1. Ge17H14VFN2O2 (space group P21): ML-HSE06 estimated energy band gap 1.51 eV
2. La8Ni2BiAs4P (space group I4/mmm): ML-HSE06 estimated energy band gap 0.00 eV
3. K7Ba2Li14CaNb7Te31 (space group R3): ML-HSEsol estimated energy band gap 1.86 eV
4. K$_{12}$BaY$_{13}$SbS$_{25}$ (space group R3, rhombohedral): ML-HSE06 estimated energy band gap 2.03 eV
5. Sm$_{3}$Ga$_{2}$AgHg$_{2}$Se$_{4}$S$_{6}$ (space group P2$_{1}$, monoclinic): an ML model of an optimally tuned hybrid with spin-orbit coupling (remark: 4f levels left out) estimated energy band gap 2.29 eV
6. TeS3 (space group P2/m): ML-HSE06 with spin-orbit coupling estimated energy band gap 1.18 eV
7. RbHfScC$_{2}$O$_{8}$ (space group R-3, rhombohedral): ML-evGW0 estimated energy band gap 8.03 eV
8. ZnInAsS (space group R3m, rhombohedral): ML-DD-r²SCANH with spin-orbit coupling estimated energy band gap 1.02 eV